Surrogate-model predictions

With ML-estimated HSE06, we obtain for a vacancy of C next to interstitial Ni in 4H-SiC (remark: shallow levels aren't counted) a (+2/+1) level measured from the valence band maximum of 1.12 eV.